All values below are estimates from a machine-learned model of what the named method would give, not calculations or measurements. Some random noise has been added.

If estimated HSE06 is used for an extra Nb atom between lattice sites trapped by a vacancy whose nearest neighbours include two Ga in Si (Fd-3m), the resulting attachment energy (one extra neutral interstitial joining a neutral cluster, positive if bound) is 2.3 eV.
The binding energy of the added interstitial that estimated HSE06 assigns to Ge (Fd-3m) containing interstitial Ta attached to the dopant-decorated vacancy GaV (remark: all defects neutral) is 3.05 eV.
When the first-neighbour pair formed by the Pd_i defect and substitutional Na in Si is treated with estimated HSE06, the defect-pair binding energy (all species neutral, positive for attraction) is about 2.4 eV.
What does estimated HSE06 give for the binding energy (separated minus paired, all defects neutral) of the Al_Ge substitutional defect next to B substituting for Si in SiGe? about -0.1 eV.
Evaluating the total complex binding energy (summed formation energies of the neutral constituents minus that of the neutral cluster) for the S2TeV cluster in germanium with estimated HSE06 gives 7.1 eV.
Note that the estimated HSE06 binding energy (separated minus paired, all defects neutral) for a single Nb atom replacing Si and a substitutional Ta atom on neighbouring sites in Si is about 2.4 eV.
The binding energy (neutral pair relative to its separate neutral parts, positive if bound) obtained with estimated HSE06 for the first-neighbour pair formed by In occupying one Ge site and a single Nb atom replacing Ge in SiGe (F-43m) is 1.1 eV.
Within the estimated HSE06 approximation, the defect-defect binding energy for the Zn-on-Ge substitution and Zr substituting for Si on neighbouring sites in SiGe, ordered as zinc blende (the real alloy is random) (remark: all defects neutral) takes the value 1.22 eV.
Note that the estimated HSE06 total binding energy (fully separated minus clustered, neutral charge states throughout) for the Sb3AlV cluster in germanium is 5.3 eV.
If estimated HSE06 is used for the Ta_i defect attached to the vacancy-centred N4V cluster in Si (remark: all defects neutral), the resulting binding energy of the added interstitial is 0.33 eV.
With the estimated HSE06 functional, the incremental binding energy (separate cluster and interstitial minus the combined complex, all neutral) for a vacancy with two S on neighbouring lattice sites in germanium with an extra Pt atom between lattice sites attached works out to about 2.4 eV.
The value we adopt for the estimated HSE06 neutral binding energy (referenced to the two isolated neutral defects, positive if pairing is favoured) of the Ru_Si substitutional defect adjacent to the Ba-on-Ge substitution in SiGe (F-43m) is 2.25 eV.
For the defect binding energy (pair and separate parts all uncharged, positive means bound) of one Zr atom in place of a host Si atom with Y on the Ge sublattice as its nearest neighbour in SiGe, ordered as zinc blende (the real alloy is random), estimated HSE06 yields 2.6 eV.
Here the interstitial binding energy (relative to the existing neutral cluster and a distant neutral interstitial, positive if bound) for a complex of one vacancy and four Bi on adjoining lattice sites in Si with B at an interstitial site attached is given by estimated HSE06 as 2.16 eV.
Next is a vacancy whose nearest neighbours include one As in Si (Fd-3m) after capturing an extra B atom between lattice sites, where estimated HSE06 puts the capture energy (drop in energy on adding one neutral interstitial to the neutral cluster) at 7.0 eV.
For the pair stabilization energy (energy saved by combining two neutral defects into a neutral complex) for one Zn atom in an interstitial position as a nearest neighbour of Se on the Ge sublattice in germanium, the estimated HSE06 value is 1.8 eV.
What does estimated HSE06 give for the neutral-state binding energy of the defect formed when a single Si vacancy captures an interstitial Pd atom in silicon? 3.9 eV.
